Values estimated by a neural network for known or invented materials (not first-principles results)

ML-r2SCANh run on Gd(OH)2Br in P21/m finished: high-frequency dielectric constant = 3.5
ML-DFT-r2SCAN run on La2YSbO7 in P4/mcc finished: static relative permittivity = 21
ML-DFT-r2SCAN run on amorphous 52.2SiO2–19.3La2O3–23.6TiO2–5Y2O3 (mol%) (remark: a learned potential made the glass) finished: E_form = -3.3 eV per atom
ML-DFT-PBEsol run on Re2B3Mo4H2O in R3m finished: G = 169 GPa
ML-r2SCAN+rVV10 run on spinel-structured MgGa2O4 (001) covered by Pb (111) (remark: this method failed a lab check) finished: ideal work of separation = 0.4 J m-2
ML-r2SCAN with hybrid band edges run on amorphous Zr0.7Ti0.3O1.71N0.19 on monolayer WSe2 (remark: a learned potential made the glass; this method failed a lab check) finished: conduction band offset (insulator minus the semiconductor) = 0.5 eV
ML-GW (G0W0 from r2SCAN) run on Co2TeO6 in P321 finished: estimated band gap = 1.5 eV
ML-DFT-r2SCAN run on CuInSnS4 in Imma, (121)-oriented surface finished: E_surf = 0.5 J m-2
ML-r2SCAN+rVV10 run on ML PtSe2 on a RhTe2 electrode finished: work of separation without relaxation = 0.4 J m-2
ML-DFT-r2SCAN run on a-Si0.68Al0.27Sc0.05O0.978N0.575 (remark: a learned potential made the glass) finished: estimated E_g (with band tails) = 3.2 eV
ML-DFT-r2SCAN run on CaMo gate electrode on a-HfO2, interfacial oxygen 7 nm⁻² (remark: a learned potential made the glass; this method failed a lab check) finished: Φ_m,eff = 3.3 eV
ML-DFT-HSE06 run on NbSb2O5Cl in P-1, (001)-oriented surface, from the bulk band edges finished: ionization potential (IP) = 7.5 eV
ML-r2SCAN with HSE06 band edges run on MgIr2/Si (001) interface, with Ba segregated at the interface (remark: this method failed a lab check) finished: n-type Schottky barrier height = 0.5 eV
ML-DFT-HSE06 run on Ag2In2Se3S in C2, H in an interstitial position (remark: further charges may be stable) finished: charge-state transition level (+1/0) referenced to the VBM = 1.1 eV
ML-DFT-r2SCAN run on La on AlN(10-10) finished: interface energy per unit area = 1.0 J m-2
ML-DFT-HSE06 run on C20H10Br2N2 in C2/c finished: estimated band gap = 2.7 eV
ML-HSE06+SOC run on Cd0.625Mg0.375S0.5625Te0.4375/Hg0.5625Zn0.4375Se0.6875Te0.3125 on GaSb(001) (remark: this method failed a lab check) finished: barrier height for holes going from the first layer to the second layer = -0.4 eV
ML-DFT-r2SCAN run on Sc2WN4 in Fddd, (111) surface finished: ionization potential (IP) = 4.4 eV
ML-r2SCAN+rVV10 run on Ru3Os in Pm-3n finished: compression modulus = 361 GPa
ML-DFT-r2SCAN run on YScNpO6 in P-31c, at 300 K finished: k_L (no isotope scattering) = 7 W/mK
ML-r2SCAN+rVV10 run on Ti3Al (0001)/LiZn (111) (remark: this method failed a lab check) finished: ideal work of separation = 2.1 J m-2
ML-DFT-r2SCAN run on Zn in P63/mmc, Mn at infinite dilution finished: enthalpy of dissolution of the solute from its elemental form = 0.1 eV
ML-DFT-r2SCAN run on NaPtGa2 in Cmcm finished: estimated band gap = 0.0 eV
ML-r2SCAN+rVV10 with HSE06 band edges run on Pna21 MgGeN2(100) on R-3c Al2O3(0001) finished: barrier height for holes going from the film to the substrate = 1.9 eV